Estimates for ideal, clean interfaces

## CaIn2P2(10-10) grown on BaMgF4(010)
estimated r2SCAN+rVV10 results
work of separation W_sep: 0.42 J/m^2

## Pm-3m Ti3AlC(110) on F-43m SiC(110)
estimated r2SCAN+rVV10 results
remark: this method failed a lab check: work of separation
work of separation W_sep: 4.9 J/m^2

## BaZnO2(10-10) grown on MgF2(110)
estimated r2SCAN+rVV10 results
work of separation W_sep: 1.41 J/m^2

## TaB(010) grown on monoclinic HfO2(10-1)
estimated r2SCAN+rVV10 results
remark: this method failed a lab check: work of separation
work of separation W_sep: 2.89 J/m^2